Machine-learning estimates, not calculations

beta-Ga2O3, Al at a site normally held by Ga and an extra Fe atom between lattice sites on neighbouring sites by ML-HSE06 => binding energy of the pair in charge state +2 0 eV
4H-SiC (P63mc), nearest-neighbor pair of interstitial H and a Ge atom occupying a Si site by surrogate HSE06 => pair binding energy (Ge_Si(0) + H_i(-1) → Ge_Si–H_i(-1)) -0.02 eV
theta-Al2O3, V_Al vacancy next to an extra, interstitial Fe atom by ML-estimated HSE06 => binding energy (attraction positive) for v_Al(-3) + Fe_i(0) → v_Al–Fe_i(-3) 1.02 eV
monoclinic ZrO2, single Na atom replacing Zr immediately neighbouring N occupying one O site by ML-estimated HSE06 => energy lowering upon pairing, N_O(+4) + Na_Zr(+1) → N_O–Na_Zr(+5) 2.57 eV